Please note that all values here are machine-learned estimates of the indicated method's results, not actual calculations or measurements. Some random noise has been added.

In ML-estimated HSE06, the overall binding energy associated with the Ge4V complex in silicon (remark: all defects neutral) is about 2.19 eV.
The ML-estimated r2SCAN prediction for the segregation energy per atom (most stable interface position minus a position inside the semiconductor) of Li at an interstitial site at the interface of VRh3 on Ge(001) (remark: an idealized interface) is about -0.94 eV.
Q: What is the ML-estimated r2SCAN segregation energy (dopant energy at the best interface site minus that inside the semiconductor) for In at a site normally held by Si located at the Si(111)/LaB6 boundary (remark: an idealized interface)? A: about -1.9 eV.
If ML-estimated r2SCAN is used for the Ti5Ge3/SiGe(110) heterointerface hosting interstitial Hf (remark: an idealized interface), the resulting interfacial segregation energy (energy at the preferred interface site, taking the semiconductor interior as zero) is -1.9 eV.
Here the neutral complex binding energy for the first-neighbour pair formed by an extra Nb atom between lattice sites and one Ni atom in an interstitial position in Si (Fd-3m) is given by ML-estimated HSE06 as 1.45 eV.
ML-estimated r2SCAN | a substitutional Ga atom at the interface of amorphous Ho2Si2O7 on Si(001) (remark: an idealized interface; a learned potential made the glass) | segregation energy (dopant energy at the best interface site minus that inside the semiconductor) | 0.1 eV
Modelling the Bi4V complex in germanium with one Co atom in an interstitial position attached (remark: all defects neutral) with ML-estimated HSE06, one finds that the interstitial-to-cluster binding energy is about 0.7 eV.
The ML-estimated r2SCAN data give the interface segregation energy for one Nb atom in an interstitial position at the Si(110) face beneath a layer of Ni2Ga3 (relaxed from COD 7221118) (remark: an idealized interface) as about -2.12 eV.
The ML-estimated r2SCAN number for the interfacial dopant segregation energy of one Zn atom in an interstitial position at the Hf2Pd/Si(001) interface (remark: an idealized interface) is about -2.0 eV.
The ML-estimated HSE06 number for the sequential binding energy (energy with which the preformed neutral cluster holds one further neutral interstitial) of a single N interstitial added to the vacancy-dopant cluster C4V in Si is 2.26 eV.
The ML-estimated r2SCAN prediction for the relaxed separation energy per unit area of a layer of Bi(0001) on a substrate of MnP-type PtSi(111) with S impurities at 3.8e14 cm⁻² sandwiched between them (remark: not checked against measurements) is 0.16 J/m2.
Turning to an interstitial Sc atom in the first coordination shell of one N atom in an interstitial position in TiO2 (I41/amd) (remark: all defects neutral), the ML-estimated HSE06 binding energy amounts to 3.3 eV.
Estimated segregation energy (final minus initial energy as the dopant leaves the semiconductor interior for the best interface site) for the ZrSi/Ge(110) heterointerface hosting a single vanadium interstitial (remark: an idealized interface) (ML-estimated r2SCAN): -3.45 eV.
Question: For Cu(111)/β-gallia-type Ga2O3(100) with 5.7e14 atoms/cm² of C between film and substrate (remark: this method failed a lab check: a work of adhesion's change between two substrates), what is the interfacial work of separation (both surfaces relaxed, impurity retained by the one that binds it more strongly) in ML-estimated r2SCAN+rVV10? Answer: about 0.6 J/m2.
Entry for a single Cl atom replacing S as a nearest neighbour of substitutional Ga on the Zn site in ZnS (F-43m): ML-estimated HSE06 defect-pair binding energy (all species neutral, positive for attraction) = about 0.6 eV.
For substitutional Ga on the Ge site next to substitutional W on the Si site in SiGe, ordered as zinc blende (the real alloy is random), the pair binding energy (neutral charge states, negative if unbound) at the ML-estimated HSE06 level of theory is 0.0 eV.
In this work, the dopant segregation energy (positive if the dopant prefers the semiconductor interior to every interface site) for a single S atom replacing Si at an interface site in the Sc/SiGe(001) stack (remark: an idealized interface) at the ML-estimated r2SCAN level is -3.0 eV.
ML-estimated HSE06 predicts the defect-pair binding energy (all species neutral, positive for attraction) for B at a site normally held by Ge adjacent to Hf at an interstitial site in SiGe, ordered as zinc blende (the real alloy is random) to be 1.3 eV.
